Learned estimates of DFT results for possibly hypothetical materials:

GaHf2N(10-10) slab [P63/mmc, no. 194] / ML-RPBE / RPBE adsorption energy of OH -1.56 eV